# Predictions of a model fitted to DFT for materials that may not exist

When orthorhombic Mg9Ir4Y11 in #65 is calculated with ML-DFT (r2SCAN), the estimated band gap is 0.00 eV.
When Y6Ru2Bi in Immm is calculated with ML-DFT (r2SCAN), the plasma frequency is 1.60 eV.
When Tl in Al at 400 K is calculated with ML-DFT (r2SCAN), the free energy of segregation to grain boundaries is -0.77 eV.
We ran ML-r2SCAN with HSE06's shift on B2O3-HfO2-La2O3-SiO2 glass (27.5 mol% B2O3, 13.4 mol% La2O3 and 4.2 mol% SiO2, balance HfO2) (remark: a learned potential made the glass; this method failed a lab check) and found that its estimated Tauc gap is 5.97 eV.
When triclinic Ti5SbP6O24 in #1 is calculated with ML-r2SCAN+U, the electron effective mass is 33 m_e.
When an YGe/BeTe(001) Schottky junction is calculated with ML-r2SCAN with HSE06 band edges (remark: this method failed a lab check), the electron barrier is 1.33 eV.
When a (201)-oriented orthorhombic Mn2GdO5 surface in #55 (from the bulk band edges) is calculated with ML-r2SCAN+U, the ionization potential is 5.89 eV.
When the In0.5Al0.1875Ga0.3125As/AlAs heterojunction (substrate: GaAs(001)) is calculated with ML-HSE06 + SOC (remark: this method failed a lab check), the hole barrier from the first layer into the second is 0.63 eV.